Output of a DFT surrogate for known or invented materials (not calculations).

ML-r²SCAN run on Ag2KF3 in Pmmn finished: r2SCAN-calculated gap in the absence of spin-orbit effects = 1.0 eV
ML-r²SCAN run on AlSr3 in P4/mmm finished: elastic constant C66 = 13 GPa
ML-r2SCAN shifted to the HSE06 gap run on GaPO4 in Cmcm finished: Abbe number = 75
ML-r2SCAN with HSE06 band edges run on YBa2PO6 in Fm-3m, P vacancy, optimal growth conditions for forming the defect (remark: further charges may be stable) finished: E_form at the VBM (q = +2) = 3.1 eV
ML-r²SCAN run on AuCoGa2Nb2 in C2/m finished: average elastic wave velocity vm = 3.1 km s⁻¹
ML-r²SCAN run on TiSr2TeO6 (20-1) surface in C2/m finished: estimated band gap energy at the crystal face = 1.6 eV
ML-r2SCAN shifted to the HSE06 gap run on CaIn2O5 in P21/c finished: direct-transition absorption coefficient α(589 nm) = 0 per μm
ML-r2SCAN + SOC run on Ba4LaMnMo2O12 in R3m finished: SOC-induced valence-band spin splitting = 0.1 meV